* PNCl2 in Cmc21, N vacancy: ML-HSE06 (remark: further charges may be stable) transition level above valence band (0/-1) 3.1 eV
* Pt in Fm-3m, dilute Fe solute: ML-r2SCAN heat of solution from its element -1.4 eV
* RbCl(110) on a SrCaSi(001) substrate: ML-r2SCAN+rVV10 (remark: this method failed a lab check) work of separation 0.5 J/m²
* TiSe₂(0001)/Bi₂Se₃(0001) Schottky contact: ML-r2SCAN+rVV10 with HSE06 band edges (remark: this method failed a lab check) electron barrier -0.2 eV
* Tl5TiF9 in Pmc21: ML-r2SCAN formation energy -2.5 eV/atom
* BaSrNb₂O₇ in Immm: ML-HSE06 electronic permittivity 4.3
* ScTaCo₆ (111) surface in Fm3̄m: ML-r2SCAN surface energy 2.1 J/m2
* sodium trisulfide in Pmmn: ML-r2SCAN+rVV10 hole mass 1.7 m_e
* C₇H₆MnN₄Se₂ in P2₁/c: ML-r2SCAN+rVV10 hole mass 10 m_e
* Yb₃Y₄Al₃AgPt in P4/nbm: ML-PBEsol shear modulus 29 GPa
* Ag2GaAlS4 in I-4: ML-r2SCAN hole mass 1.5 m_e
* B12H8F6O3 in P-1: ML-r2SCAN+rVV10 formation energy -1.2 eV/atom